# A fitted model's guesses for known or invented materials

At the ML-DFT (r2SCAN) level, F5Na2Sb (P21/c) shows a formation energy of -2.78 eV per atom.
According to ML-DFT (r2SCAN), AuCa2 (Pnma) has a formation energy of -0.64 eV per atom.
At the ML-r2SCAN+rVV10 level, Cd3Mg2Pd2SnZr (P4/nmm) shows a formation energy of -0.40 eV per atom.
According to ML-r2SCAN+rVV10, Ba2La2O5 (P-3m1) has a formation energy of -3.32 eV per atom.
At the ML-r2SCAN+rVV10 level, Cs2KCu2Br6 (C2/m) shows a formation energy of -1.29 eV per atom.
According to ML-DFT (r2SCAN), Co8SeZn6 (P4/mmm) has a formation energy of 0.02 eV per atom.
According to ML-DFT (r2SCAN), Ca2LiSi (P21/m) has a formation energy of -0.34 eV per atom.
At the ML-r2SCAN+rVV10 level, Br8Fe2Po (C2/m) shows a formation energy of -0.56 eV per atom.
At the ML-r2SCAN+rVV10 level, ordered Hg0.5Zn0.5Se (I-42d) shows a formation energy of -0.52 eV per atom.
According to ML-DFT (r2SCAN), LuNO4 (I41/a) has a formation energy of -1.92 eV per atom.
According to ML-DFT (r2SCAN), NZr2 (P-3m1) has a formation energy of -1.33 eV per atom.
According to ML-DFT (r2SCAN), AlNbRh2 (I4/mmm) has a formation energy of -0.79 eV per atom.
According to ML-vdW-DF-cx, Co2S2Y7 (Imm2) has a formation energy of -0.83 eV per atom.
At the ML-DFT (PBEsol) level, CLaZn (P42/mmc) shows a formation energy of -0.16 eV per atom.
At the ML-r2SCAN+rVV10 level, Li2ZnCoS3 (P1) shows a formation energy of -1.02 eV per atom.
According to ML-r2SCAN+U+rVV10, Tl4SrCu3O6 (C2/m) has a formation energy of -1.08 eV per atom.
At the ML-DFT (r2SCAN) level, Al3GePd8 (Cmm2) shows a formation energy of -0.68 eV per atom.
According to ML-DFT (r2SCAN), Al6Au5Ti (Immm) has a formation energy of -0.39 eV per atom.
At the ML-r2SCAN+rVV10 level, ordered Ba0.5Ca0.5TiO3 (I4mm) shows a formation energy of -3.46 eV per atom.
According to ML-DFT (r2SCAN), As2CsCuIr9Ru (I-4m2) has a formation energy of -0.04 eV per atom.
According to ML-DFT (r2SCAN), IInO6Pb (P312) has a formation energy of -0.97 eV per atom.
At the ML-r2SCAN+rVV10 level, Mn2VS3 (Pmmn) shows a formation energy of -1.05 eV per atom.
At the ML-DFT (r2SCAN) level, MnRuGe4 (I4/mcm) shows a formation energy of -0.06 eV per atom.
At the ML-DFT (r2SCAN) level, Ag8I18Na16Se3 (Pn-3m) shows a formation energy of -1.07 eV per atom.